Within an ML model of a dielectric-dependent hybrid with spin–orbit coupling, the SrₓPb₁₋ₓGeO₃ (x = 0.5)/YInO₃ heterojunction, pseudomorphic on SrZr₀.₂₅Ti₀.₇₅O₃(001) (remark: this method failed a lab check) is found to have a hole barrier from the first layer into the second of 0.53 eV. As3 Se4 [C2/m, No. 12] was studied in ML-DFT (r2SCAN), where its plasma frequency equals 3.01 eV. Al9 Ba1 La2 Pt12 [R-3m, No. 166] was studied in ML-DFT (r2SCAN), where its plasma frequency equals 3.75 eV. Within ML-r²SCAN+rVV10, a (100) slab of As6 Ca1 Ge2 Si1 Sr2 [Amm2, No. 38] is found to have a surface energy of 0.72 J/m2.